| compound | symmetry | system | functional | result |
|---|---|---|---|---|
| Ir2NiZr | Pmn21 | (010) surface | an ML model of the study of adsorption in HSE06 (starting from r2SCAN's structures) | adsorption energy E_ads of H at the HSE06 level -0.96 eV |
| chalcopyrite BeGeP₂ | - | (101) surface plane | ML-RPBE | DFT (RPBE) adsorption energy for O* -0.52 eV |